| compound | space group | theory | predicted E_g (with SOC) [eV] |
|---|---|---|---|
| GeTe2 | P-3m1 | ML-r2SCAN+rVV10 | 0.0 |
| NiTeIn | #189 | ML-DFT-r2SCAN | 0.0 |
| La3Bi2Te | #71 | ML-r2SCAN+rVV10 | 0.0 |
| Ta3Ru5 | #55 | ML-DFT-HSE06 | 0.0 |